Approximate values from a learned model for materials that may not exist:

ML-r2SCAN+U+rVV10 run on Ca3GeCl8 (space group R-3m) finished: m_e* = 0.9 mₑ
ML-r2SCAN+rVV10 run on C8H2I3NO4Pb (space group P31, No. 144) finished: m_e* = 2.8 mₑ
ML-DFT (r2SCAN) run on NaBi(CO3)2 (space group C2/c, No. 15) finished: m_e* = 2.1 mₑ
ML-r2SCAN+rVV10 run on Ag3GaI4 (space group Pmna, No. 53) finished: m_e* = 0.5 mₑ
ML-r2SCAN+rVV10 run on C2H2ClN3 (space group Pca21, No. 29) finished: m_e* = 4 mₑ
ML-DFT (r2SCAN) run on KBeInF6 (space group P21/m, No. 11) finished: m_e* = 0.7 mₑ
ML-DFT (r2SCAN) run on HgAs2 (space group Pna21, No. 33) finished: m_e* = 0.13 mₑ
ML-DFT (r2SCAN) run on La2Hf2O7 (space group Fd-3m, No. 227) finished: m_e* = 2.5 mₑ
ML-DFT (r2SCAN) run on Sr2Mg2As3 (space group C2/m, No. 12) finished: m_e* = 0.5 mₑ
ML-r2SCAN+rVV10 run on C4H6N3NaO6 (space group P21/c, No. 14) finished: m_e* = 8 mₑ
ML-r2SCAN+rVV10 run on RbTlSnS3 (space group Cmcm, No. 63) finished: m_e* = 0.5 mₑ
ML-DFT (r2SCAN) run on Ba6Li2ScH18Ir3 (space group P-1) finished: m_e* = 1.4 mₑ